ML-r²SCAN with hybrid band edges predicts that amorphous La0.8N0.2O1.7 on GaN (remark: a learned potential made the glass; this method failed a lab check) has an electron barrier of 1.6 eV.
ML-r²SCAN with hybrid band edges gives a-Mg0.8Si0.2O1.2 on a SiGe3 substrate (remark: a learned potential made the glass; this method failed a lab check) an electron barrier of 2.5 eV.
ML-r²SCAN with hybrid band edges gives amorphous Zr0.9Hf0.1O2 on monolayer WS2 (remark: a learned potential made the glass; this method failed a lab check) an electron barrier of 1.5 eV.
ML-r²SCAN with hybrid band edges gives a-Be0.5Zr0.5O1.29N0.14 on a 4H-SiC substrate (remark: a learned potential made the glass; this method failed a lab check) an electron barrier of 0.5 eV.
ML-r²SCAN with hybrid band edges gives a-P2Zr2O9 on a gallium nitride substrate (remark: a learned potential made the glass; this method failed a lab check) an electron barrier of 2.8 eV.
ML-r²SCAN with hybrid band edges gives a-Si0.7Dy0.3S1.13N0.48 on a 4H-SiC substrate (remark: a learned potential made the glass; this method failed a lab check; 4f levels left out) an electron barrier of 1.4 eV.
ML-r²SCAN with hybrid band edges gives amorphous Ga0.6Tm0.4O1.5 on GaN (remark: a learned potential made the glass; this method failed a lab check; 4f levels left out) an electron barrier of 0.8 eV.
ML-r²SCAN with hybrid band edges gives amorphous Hf0.7P0.3O1.85 on GaN (remark: a learned potential made the glass; this method failed a lab check) an electron barrier of 2.7 eV.
ML-r²SCAN with hybrid band edges predicts that amorphous Zr0.8Nb0.2O2.1 on InP (remark: a learned potential made the glass; this method failed a lab check) has an electron barrier of 1.7 eV.
ML-r²SCAN with hybrid band edges gives amorphous Ti0.9P0.1O2.05 on GaN (remark: a learned potential made the glass; this method failed a lab check) an electron barrier of 0.8 eV.
ML-r²SCAN with hybrid band edges predicts that a-Nd0.8Zn0.2O1.4 on a 4H-SiC substrate (remark: a learned potential made the glass; this method failed a lab check; 4f levels left out) has an electron barrier of -0.4 eV.
ML-r²SCAN with hybrid band edges gives a-BO1.09N0.27 on a Ga2AsSb substrate (remark: a learned potential made the glass; this method failed a lab check) an electron barrier of 4.3 eV.